# Predictions of a model fitted to DFT for real and hypothetical materials (not simulated directly)

[ML-r2SCAN] melt-quenched amorphous Co64Nb12Si24 (remark: a learned potential made the glass; the modulus is about 15% above a fully relaxed glass's): Young's modulus (Y) = 182 GPa
[ML-r2SCAN] Zn (space group P63/mmc), dilute Mo solute: solution energy relative to the elemental solute = 1.4 eV
[ML-r2SCAN] MgAg8ClF9 (space group Fd-3m, cubic): conduction-band effective mass = 0.4 m_e
[ML-r2SCAN] SmCuS2 (space group Pnma, orthorhombic): optical dielectric constant = 7.5
[ML-r2SCAN] Cs3K3NaLiPb4O12 (space group R-3, rhombohedral): conduction-band effective mass = 0.5 m_e
[ML-r2SCAN] Sc2In5AlO12 (space group P21): ΔHf = -2.5 eV atom⁻¹
[ML-r2SCAN with HSE06 band edges] BaAuSF (space group Cmme), La on Ba's site, in the growth that favours it most (remark: further charges may be stable): formation energy (EF = Eg/2) = 1.1 eV
[ML-r2SCAN] LiTlP2O7 (space group P2_1, monoclinic) (remark: without LO-TO splitting): maximum zone-center phonon frequency (no LO-TO splitting) = 1217 cm^-1
[ML-r2SCAN] MgAlBO4 (space group P2_1, monoclinic): conduction-band effective mass = 0.5 m_e
[ML-r2SCAN+rVV10 with HSE06 band edges] Al5BiP4 (space group Cc, monoclinic), substitutional N impurity at the P site, in the growth that favours it most (remark: further charges may be stable): formation energy (EF = Eg/2) = 1.6 eV
[ML-r2SCAN] ErNb2Ge2 (space group I4/mmm, tetragonal) (remark: without LO-TO splitting): maximum zone-center phonon frequency (no LO-TO splitting) = 278 cm^-1
[ML-r2SCAN+rVV10] glassy Si0.49B0.29Y0.22O1.38N0.243 (remark: a learned potential made the glass): density = 3.1 g/cm3
[ML-r2SCAN+rVV10] Cs3Tb2Br9 (space group R-3c, rhombohedral), at 300 K: isotopically pure κph = 0.30 W/(m K)
[ML-r2SCAN] amorphous Al39Si32Mg29 oxide (remark: a learned potential made the glass): static dielectric constant ε0 = 7.2
[an ML model of a dielectric-dependent hybrid + SOC] potassium niobate/CaHf0.5Ti0.5O3 heterojunction grown on SrTiO3(001) (remark: this method failed a lab check): band offset CBM(CaHf0.5Ti0.5O3) − CBM(KNbO3) = 1.8 eV
[an ML model of the study of adsorption in HSE06 (starting from r2SCAN's structures)] C10H18O7 (space group P21), (10-1) surface: E_ads(H) from HSE06 = 1.1 eV